1. monoclinic Sr22NbSe7O44 (space group P2_1/c): ML-hybrid DFT (HSE06) predicted band gap with SOC 1.6 eV
2. orthorhombic Nb-Ta-Bi compound NbTa6Bi (space group Amm2): ML-DFT (r2SCAN) ρ0λ along the best axis 10 ×10⁻¹⁶ Ω m²
3. monoclinic Ca6As3N (space group Pm): ML-r²SCAN+rVV10 ΘD 325 K
4. rhombohedral Ti-Ni-In compound TiNi2In3 (space group R-3m): ML-DFT (r2SCAN) lowest plasmon energy 13 eV